- Fm-3m TiN(100) on Fm-3m Mg2Sn(111): ML-r2SCAN+rVV10 with HSE06 band edges (remark: this method failed a lab check) electron barrier 0.02 eV
- L12 NbRh3(110)/monoclinic Ba2ZnO3(001), coincidence cell 2: ML-r2SCAN+rVV10 with HSE06 band edges (remark: this method failed a lab check) electron barrier 1.28 eV
- monoclinic CaS2C2N2 (C2/c, no. 15), Li dopant on a Ca site (Li_Ca): ML-r2SCAN with HSE06 band edges (remark: further charges may be stable) transition level above valence band (0/-1) 1.05 eV
- amorphous Zr0.8Al0.2O1.9 deposited on ML MoS2: ML-r2SCAN with hybrid band edges (remark: a learned potential made the glass; this method failed a lab check) electron barrier 1.96 eV
- monoclinic EuMn2S4O16 (C2/m, no. 12): ML-DFT (r2SCAN) energy of formation -1.85 eV/atom
- monoclinic Ti5Tl2O11 (11-2) surface (P21/m, no. 11): ML-r2SCAN+U surface energy 0.56 J/m2
- crystalline NbRe on an amorphous Al2O3 substrate: ML-DFT (r2SCAN) (remark: a learned potential made the glass; this method failed a lab check) effective work function 4.20 eV
- largely disordered Zr3Ni on an amorphous Al2O3 substrate, with 4.5 interfacial O atoms per nm²: ML-DFT (r2SCAN) (remark: a learned potential made the glass) unrelaxed work of separation 3.19 J/m²
- Si-ended Mo5Si3(110) (W5Si3 type) with an Au(111) overlayer: ML-r2SCAN+rVV10 (remark: this method failed a lab check) work of separation 2.35 J/m²
- Sn in the W matrix (T = 500 K): ML-DFT (r2SCAN) free energy of segregation to grain boundaries -1.55 eV
- trigonal Zr6ULi14N14 (P-3, no. 147), neutral vacancy on the N sublattice (V_N), under nitrogen-rich conditions: ML-DFT (r2SCAN) defect formation energy 4.28 eV
- amorphous 91Al2O3-9Ta2O5 (mol%): ML-r2SCAN+rVV10 (remark: a learned potential made the glass) density 3.88 g/cm³
- interface of GaSb with InxAl1−xP (x = 0.8125), pseudomorphic on InP(001): ML-HSE06 + SOC (remark: this method failed a lab check) electron barrier from the first layer into the second -0.30 eV
- orthorhombic ZnV2O9As2 (Pnma, no. 62): ML-r2SCAN+U mean electron mass 5.0 m_e
- monoclinic Bi2Se2O9 (Cc, no. 9), Mn dopant on a Se site (Mn_Se): ML-hybrid DFT (HSE06) (remark: further charges may be stable) transition level above valence band (+1/0) 1.01 eV
- amorphous 59.7ZrO2–10.5Ga2O3–17.7WO3–12.2SiO2 (mol%): ML-r2SCAN+rVV10 (remark: a learned potential made the glass) Young's modulus 95 GPa